{"compound": "C6H6Br2Cl2CuN4", "space_group": "P21/c", "method": "ML-r2SCAN+rVV10", "shear modulus μ [GPa]": 7.0}
{"compound": "trigonal TeS", "space_group": "P3m1", "system": "Te_{S} center, in the growth that favours it most", "method": "ML-r2SCAN with HSE06 band edges", "remark": "further charges may be stable", "defect formation energy at mid-gap [eV]": 0.06}
{"compound": "bcc Mo(110)/β-WP2(010) stack", "method": "ML-r2SCAN+rVV10", "remark": "this method failed a lab check", "work of interfacial separation [J/m2]": 3.45}
{"compound": "trigonal K3AcB2O6", "space_group": "P-3m1", "system": "(01-11) surface plane", "method": "ML-r²SCAN", "γ_surf [J/m2]": 0.52}
{"compound": "La-Ca-Ti-W amorphous alloy (27 at.% Ca, 19 at.% Ti and 12 at.% W, balance La)", "method": "ML-r²SCAN", "remark": "a learned potential made the glass", "energy of formation from the elements [eV/atom]": 0.25}
{"compound": "Imma Zn2SnO4(001) [spinel (100)] on Fm-3m Cu(111), fit 3", "method": "ML-r2SCAN+rVV10", "remark": "this method failed a lab check", "work of interfacial separation [J/m2]": 1.66}
{"compound": "monoclinic WO3", "space_group": "P2_1/c", "system": "Bi_{W} center", "method": "ML-r2SCAN with HSE06 band edges", "remark": "further charges may be stable", "(0/−1) acceptor level above the valence band [eV]": 1.20}
{"compound": "orthorhombic HgAgOI", "space_group": "Pmma", "system": "Ag vacancy (Vac_{Ag}) diffusion, ion charge: 1, path: the easiest", "method": "ML-HSE06 on a learned potential's paths", "migration energy barrier [eV]": 0.16}
{"compound": "triclinic BiSiSe2", "space_group": "P1", "method": "ML-r2SCAN+rVV10", "estimated band gap [eV]": 0.08}
{"compound": "hexagonal CuSe", "space_group": "P6_3mc", "method": "ML-r2SCANh", "remark": "without LO-TO splitting", "highest Γ-point phonon frequency [cm^-1]": 244}
{"compound": "Bi solute in Ni at 650 K", "method": "ML-r²SCAN", "free energy change per solute atom on segregation from the bulk to grain boundaries [eV]": -1.15}
{"compound": "amorphous Sn74Mo26 oxide", "method": "ML-r2SCAN+rVV10", "remark": "a learned potential made the glass", "Young's modulus [GPa]": 100}
{"compound": "triclinic C15H11Bi5O", "space_group": "P-1", "method": "ML-r2SCAN+rVV10", "estimated band gap [eV]": 1.12}
{"compound": "rhombohedral Ni2HfLi2", "space_group": "R-3m", "system": "(10-11) surface plane", "method": "ML-r²SCAN", "workfunction [eV]": 2.96}
{"compound": "trigonal Ta3SI4Cl3", "space_group": "P3m1", "method": "ML-r2SCAN+rVV10", "estimated band gap [eV]": 0.98}
{"compound": "LaxBi1−xInO3 (x = 0.5)/SrxPb1−xHfO3 (x = 0.5) heterojunction, pseudomorphic on BiSc0.25In0.75O3(001)", "method": "an ML model of a dielectric-dependent hybrid + spin-orbit coupling", "remark": "this method failed a lab check", "ΔE_v (La0.5Bi0.5InO3 relative to Sr0.5Pb0.5HfO3) [eV]": -0.12}